## Al0.9375Ga0.0625N/In0.125Ga0.875N on GaN(0001)
ML-HSE06 with spin–orbit coupling results
remark: this method failed a lab check
VBM of Al0.9375Ga0.0625N relative to In0.125Ga0.875N: -0.67 eV